# Approximate values from a learned model for materials that may not exist (not first-principles results)

crystal, case, method, remark, result
a-Al0.63La0.37O1.054N0.297, -, ML-r2SCAN+rVV10, a learned potential made the glass, density 4.6 g/cm3
eta-Mo6Fe6C, (100) facet, ML-r²SCAN, -, work function Φ 4.1 eV